ML-PBEsol gives Se2PtGe2 [I41/amd] a net magnetization of 0.000 μB/atom. ML-r²SCANh gives Ba7CuSn8O24 [P213] a net magnetization of 0.022 μB/atom. ML-r2SCAN predicts that TmTi3V4W4B8C4 [Amm2, no. 38] (remark: 4f moments left out) has a net magnetization of 0.000 μB/atom. ML-r2SCAN gives Sr2La2Zr7N12 [Pmmm, no. 47] a net magnetization of 0.000 μB/atom.